Estimated by a model fitted to DFT

wurtzite GaN, nearest-neighbor pair of Sr replacing a Ga atom and Sn substituting for Ga
functional: surrogate HSE06
pair binding energy (Sn_Ga(+1) + Sr_Ga(0) → Sn_Ga–Sr_Ga(+1)): 0.13 eV

wurtzite AlN, Ca on Al's site next to Mn on Al's site
functional: estimated HSE06
energy lowering upon pairing, Ca_Al(-1) + Mn_Al(+1) → Ca_Al–Mn_Al(0): 0.84 eV

beta-Ga2O3 (C2/m), first-neighbour pair formed by one P atom in place of a host O atom and substitutional F on the O site
functional: estimated HSE06
binding energy (positive if they attract) (F_O(+1) + P_O(-1) → F_O–P_O(0)): 0.72 eV

4H-SiC, Ag_C substitution next to Al at a Si site
functional: ML-predicted HSE06
binding energy (positive if they attract) (Fermi level at mid-gap): 0.47 eV

monoclinic HfO2, interstitial F with the Li-on-Hf substitution as its nearest neighbour
functional: estimated HSE06
association energy for Li_Hf(-3) + F_i(-1) → Li_Hf–F_i(-4): -0.07 eV

α-Al2O3 (R-3c), nearest-neighbor pair of substitutional Fe on the Al sublattice and Cl replacing an O atom
functional: surrogate HSE06
binding energy (attraction positive) for Cl_O(+1) + Fe_Al(+1) → Cl_O–Fe_Al(+2): 0.01 eV

bulk 2H-WSe2, complex of substitutional Cd on the W sublattice and substitutional La on the W sublattice
functional: ML-HSE06
binding energy for E_F pinned at the conduction band's bottom: -0.9 eV

β-Si3N4, C interstitial adjacent to Nb on the Si sublattice
functional: surrogate HSE06
binding energy for E_F pinned at mid-gap: 1.55 eV

quartz-type GeO2, Ni at an interstitial site with a single I atom replacing O as its nearest neighbour
functional: surrogate HSE06
binding energy for all-neutral constituents: 0.54 eV

anatase TiO2, F on O's site next to interstitial Li
functional: ML-estimated HSE06
charge-neutral pair binding energy: -0.1 eV

bixbyite In2O3, first-neighbour pair formed by the Al_In substitutional defect and interstitial Li
functional: surrogate HSE06
binding energy for Al_In(0) + Li_i(+1) → Al_In–Li_i(+1): 0.2 eV

quartz (SiO2) (P3221), interstitial F next to a Li_i interstitial
functional: estimated HSE06
Fermi-level-dependent binding energy at the conduction band's bottom: -0.19 eV

ZrSiO4 (I41/amd), complex of substitutional La on the Si sublattice and a H interstitial
functional: estimated HSE06
binding energy (positive if they attract) (La_Si(-1) + H_i(+1) → La_Si–H_i(0)): 0.92 eV